Machine-learning estimates, not calculations

At the estimated r²SCAN+rVV10 level, a CaMoO4(101)/BaSe(100) junction shows a W_sep of 0.71 J m⁻².
At the estimated r²SCAN+rVV10 level, P63/mcm Ta5N6(10-10) on Fm-3m Th(100) shows a W_sep of 4.06 J m⁻².
According to estimated r²SCAN+rVV10, a NiSb2(010)/cubic C(111) junction (remark: this method failed a lab check: work of separation) has a W_sep of 2.46 J m⁻².
According to estimated r²SCAN+rVV10, P63/mmc WSe2(0001) on Pnma MgB4(100) has a W_sep of 0.45 J m⁻².
According to estimated r²SCAN+rVV10, a Tl(10-10)/La2Si2O7(001) junction (remark: this method failed a lab check: work of separation) has a W_sep of 0.57 J m⁻².
At the estimated r²SCAN+rVV10 level, a MoP(0001)/OsSb2(101) junction (remark: this method failed a lab check: work of separation) shows a W_sep of 3.53 J m⁻².
At the estimated r²SCAN+rVV10 level, an AuSn(10-11)/ZrC(100) junction shows a W_sep of 1.83 J m⁻².
According to estimated r²SCAN+rVV10, a MnAl(001)/PdGe(011) junction has a W_sep of 2.73 J m⁻².
At the estimated r²SCAN+rVV10 level, a PtSn2(110)/InGaP2(112) [zincblende (110)] junction (remark: this method failed a lab check: work of separation) shows a W_sep of 0.92 J m⁻².
According to estimated r²SCAN+rVV10, Al(001) on a LiYF4(112) (scheelite structure) substrate (remark: this method failed a lab check: a work of adhesion's change between two substrates) has a W_sep of 0.34 J m⁻².
At the estimated r²SCAN+rVV10 level, a Gd2BiO2(001)/Mo2B(001) junction shows a W_sep of 3.52 J m⁻².
According to estimated r²SCAN+rVV10, a La3TaO7(110)/KAgO(110) junction has a W_sep of 0.88 J m⁻².
According to estimated r²SCAN+rVV10, an Ir(100)/VRh3(111) junction has a W_sep of 5.61 J m⁻².
According to estimated r²SCAN+rVV10, Pnma MoGe2(001) on Cmc21 WP2(010) has a W_sep of 2.25 J m⁻².
According to estimated r²SCAN+rVV10, a TaC(100)/ScB12(111) junction has a W_sep of 3.15 J m⁻².
According to estimated r²SCAN+rVV10, Pb(001) on VC(110) (rock salt structure) (remark: this method has passed no lab check, and failed one on pairs that react) has a W_sep of 1.74 J m⁻².